Approximate values from a learned model for possibly hypothetical materials:

lanthanum platinum indium antimonide La₂Pt₄InSb₃ (P4̄m2) / ML-r2SCAN meta-GGA / plasma frequency: 4.00 eV
barium zirconium tin chloride Ba₅ZrSn₂Cl (R3̄) / ML-r2SCAN meta-GGA / plasma frequency: 1.05 eV
Ti7Te3Se8 (P21/m) / ML-r2SCAN meta-GGA / plasma frequency: 1.42 eV
S1 Sb3 Se2 (P3̄m1) / ML-r2SCAN+rVV10 / plasma frequency: 0.45 eV
Mg1 O12 Sb3 Sr4 (Im3̄m) / ML-r2SCAN meta-GGA / plasma frequency: 2.46 eV
C2 Mn1 P2 Ti3 (P3m1) / ML-r2SCAN meta-GGA / plasma frequency: 2.69 eV
Dy3Ag2Zr (P4/mmm) / ML-r2SCAN meta-GGA / plasma frequency: 3.47 eV
intermetallic RhFe₆Al₆ (Immm) / ML-r2SCAN meta-GGA / plasma frequency: 3.25 eV
intermetallic Ba₃Cu₂Al₄ (C2/m) / ML-r2SCAN meta-GGA / plasma frequency: 2.77 eV
titanium gallium germanide Ti₁₀Ga₃Ge₃ (P6̄2m) / ML-r2SCAN meta-GGA / plasma frequency: 2.19 eV
scandium titanium indium nitride ScTi₂InN (P4/mmm) / ML-r2SCAN meta-GGA / plasma frequency: 2.44 eV
intermetallic V₃W₃Al (P1̄) / ML-r2SCAN meta-GGA / plasma frequency: 2.65 eV